Estimates for ideal, clean interfaces

{"compound": "Cu2ZnGeSe4(001) with a SnO(001) overlayer", "method": "ML-r2SCAN+rVV10", "ideal work of separation [J m-2]": 0.6}
{"compound": "CaCN2(01-12) with a NbIr(101) overlayer", "method": "ML-r2SCAN+rVV10", "remark": "this method failed a lab check: work of separation", "ideal work of separation [J m-2]": 1.1}
{"compound": "PtSb(10-10) with a Sn(110) overlayer", "method": "ML-r2SCAN+rVV10", "ideal work of separation [J m-2]": 1.2}
{"compound": "rhombohedral InSe(0001) with a CrI3(0001) overlayer", "method": "ML-r2SCAN+rVV10", "ideal work of separation [J m-2]": 0.2}